Surrogate-model predictions

2H-AlN, first-neighbour pair formed by As on the Al sublattice and As on the Al sublattice
functional: surrogate HSE06
stabilization energy of the pair in As_Al(0) + As_Al(0) → As_Al–As_Al(0): 0.69 eV

zinc-blende GaSb, As replacing a Sb atom next to substitutional Ca on the Ga sublattice
functional: ML-predicted HSE06
binding energy in the neutral charge state: 0.34 eV